Neural-network predictions for known or invented materials:

Q: What does ML-r2SCAN give for amorphous W80B11Ni9 (remark: a learned potential made the glass)?
A: The E_form is 0.28 eV/atom.

Q: What does ML-r2SCAN give for AgZnPO4 (space group I-4)?
A: The mh is 4.6 m₀.

Q: What does ML-r²SCAN+rVV10 with HSE06 band edges give for P4/nmm BiOF(001) on R-3 Zn2SiO4(12-3-1), fit 2?
A: The VBO (film relative to the substrate) is 0.00 eV.

Q: What does ML-r2SCAN give for amorphous Fe54P18Ta28 (remark: a learned potential made the glass)?
A: The mass density is 10.75 g/cm³.

Q: What does ML-r2SCAN give for melt-quenched amorphous B2O3-Al2O3-CaO-SrO (26.9 mol% B2O3, 22.4 mol% Al2O3 and 20.9 mol% SrO, balance CaO) (remark: a learned potential made the glass)?
A: The dielectric constant κ (static) is 8.3.

Task: estimate the ML-HSE06 result for K3Y4Te8 (space group C2/m).
Answer: predicted bandgap 0.00 eV

Task: estimate the ML-HSE06 result for F on Se's site in Ca3SeS2 (space group P-3m1) (remark: further charges may be stable).
Answer: (+/0) level relative to the valence band maximum 3.09 eV

Task: estimate the ML-r²SCAN+rVV10 result for CsKBi4P2O12 (space group Pna21).
Answer: predicted bandgap 3.45 eV

Task: estimate the ML-r2SCAN result for a (11-21) slab of Al8P3Rh4N (space group P-3).
Answer: surface energy per unit area 1.27 J/m2

Task: estimate the ML-r²SCAN+rVV10 with HSE06 band edges result for a Cl_S center in SiSeS (space group P21/c) (in the growth that favours it most) (remark: further charges may be stable).
Answer: defect formation energy at mid-gap 1.41 eV

Q: What does ML-PBEsol give for Sc7ThN8 (space group C2)?
A: The bulk resistivity at room temperature is 19.3 μΩ-cm.

Task: estimate the ML-r2SCAN result for a film of Ir3Al on a-SiO2 (remark: a learned potential made the glass).
Answer: ideal work of separation with unrelaxed surfaces 0.94 J/m2

Q: What does ML-HSE06 + spin-orbit coupling give for Al0.125Ga0.875As/GaAs on InP(001) (remark: this method failed a lab check)?
A: The CBO (second layer relative to the first layer) is -0.08 eV.

Q: What does ML-r²SCAN+U+rVV10 give for a (0 1 0) slab of Ni2SbO4 (space group P-1)?
A: The ionization potential (IP) is 5.45 eV.

Q: What does ML-r²SCAN+rVV10 give for a (1 0 0) slab of Sr4P2O (space group Pbcn)?
A: The surface energy per unit area is 0.76 J/m2.

Q: What does ML-r2SCAN give for a neutral Va_Nb center in Nb2Se (space group C2/m) (Nb-rich)?
A: The energy of formation is 0.96 eV.